Surrogate-model predictions

[ML-r2SCAN+rVV10] LiGa(110) (Fd-3m)/Cu2SiSe3(010) (Cc) (remark: this method failed a lab check: work of separation): work of separation = 1.22 J/m²
[ML-r2SCAN+rVV10] Hf2Te(001) (C2/m)/LiO(10-12) (P63/mmc) (remark: this method failed a lab check: work of separation): work of separation = 3.29 J/m²
[ML-r2SCAN+rVV10] Zr(0001) on Ti-ended CaTiO3(010) (orthorhombic perovskite structure) (remark: this method failed a lab check: a work of adhesion's change between two substrates): work of separation = 2.85 J/m²
[ML-r2SCAN+rVV10] P-3m1 TiSe2(0001) on R-3m RbLaSe2(11-20) (remark: this method failed a lab check: work of separation): work of separation = 0.43 J/m²
[ML-r2SCAN+rVV10] Rh(111) (Fm-3m)/Gd3BiO3(20-1) (C2/m) (remark: this method failed a lab check: work of separation): work of separation = 3.2 J/m²
[ML-r2SCAN+rVV10] Fm-3m Au(111) on P6/mmm YGa2(10-11): work of separation = 2.53 J/m²
[ML-r2SCAN+rVV10] ZrN(100) (Fm-3m)/ZnS(110) (F-43m) (remark: this method failed a lab check: work of separation): work of separation = 1.02 J/m²
[ML-r2SCAN+rVV10] NbN(100) (Fm-3m)/BiTi8O7(010) (Cmmm): work of separation = 2.05 J/m²
[ML-r2SCAN+rVV10] BiVO4(110) (C2/c)/MgSiN2(120) (Pna21): work of separation = 1.56 J/m²
[ML-r2SCAN+rVV10] V3Sb(100) (Pm-3n)/PaAs2(001) (P4/nmm): work of separation = 2.38 J/m²
[ML-r2SCAN+rVV10] C(0001) (P63/mmc)/Ca2SnO4(010) (Pbam) (remark: this method failed a lab check: work of separation): work of separation = 0.38 J/m²
[ML-r2SCAN+rVV10] Th(111) (Fm-3m)/LaMg2(111) (Fd-3m): work of separation = 2 J/m²
[ML-r2SCAN+rVV10] Cd(10-10) (P63/mmc)/InN(11-20) (P63mc) (remark: this method failed a lab check: work of separation): work of separation = 1.57 J/m²
[ML-r2SCAN+rVV10] Tl(0001) on GeO2(101) (rutile structure) (remark: this method failed a lab check: a work of adhesion's change between two substrates): work of separation = 0.84 J/m²
[ML-r2SCAN+rVV10] F-43m InP(100) on P42/nmc ZrO2(001): work of separation = 0.59 J/m²
[ML-r2SCAN+rVV10] LiC(011) (Immm)/SrF2(111) (Fm-3m): work of separation = 0.46 J/m²
[ML-r2SCAN+rVV10] TiH2(112) (I4/mmm)/ScGe2(001) (Cmcm): work of separation = 1.9 J/m²
[ML-r2SCAN+rVV10] Tc(0001) (P63/mmc)/Au(110) (Fm-3m): work of separation = 3.19 J/m²
[ML-r2SCAN+rVV10] ThRh3(100) (Pm-3m)/Cu2CdGeSe4(001) (I-42m) (remark: this method failed a lab check: work of separation): work of separation = 2.91 J/m²
[ML-r2SCAN+rVV10] V8N(100) (P42/mnm)/HfO2(100) (P42/nmc) (remark: this method failed a lab check: work of separation): work of separation = 2.42 J/m²
[ML-r2SCAN+rVV10] Hf(0001) (P63/mmc)/YIr2(100) (Fd-3m): work of separation = 4.66 J/m²
[ML-r2SCAN+rVV10] W5Si3(100) (I4/mcm)/YB4(001) (P4/mbm): work of separation = 3.44 J/m²
[ML-r2SCAN+rVV10] TiSi2(001) (Cmcm)/Au(110) (Fm-3m): work of separation = 2.59 J/m²
[ML-r2SCAN+rVV10] PtGe(101) (Pnma)/CuAl(11-2) (C2/m): work of separation = 2.62 J/m²
[ML-r2SCAN+rVV10] Ti4O5(100) (I4/m)/Re(10-11) (P63/mmc): work of separation = 4.07 J/m²
[ML-r2SCAN+rVV10] Ag(111) (Fm-3m)/Pt3Ge(112) (I4/mcm): work of separation = 2.5 J/m²
[ML-r2SCAN+rVV10] P-6m2 MoP(10-11) on I41/a SrZnF4(101) (remark: this method failed a lab check: work of separation): work of separation = 1.12 J/m²
[ML-r2SCAN+rVV10] La2O3(0001) (P-3m1)/K3P(10-10) (P63/mmc): work of separation = 0.3 J/m²
[ML-r2SCAN+rVV10] HfSe3(10-1) (P21/m)/Sr3GeO(100) (Pnma): work of separation = 1.63 J/m²
[ML-r2SCAN+rVV10] Sn(101) (I41/amd)/TiTc(110) (Pm-3m): work of separation = 2.96 J/m²
[ML-r2SCAN+rVV10] TaMoN(001) (P4/nmm)/HfO2(111) (Fm-3m) (remark: this method failed a lab check: work of separation): work of separation = 1.7 J/m²
[ML-r2SCAN+rVV10] TiGa3(001) (I4/mmm)/CoB(210) (Pnma): work of separation = 3.43 J/m²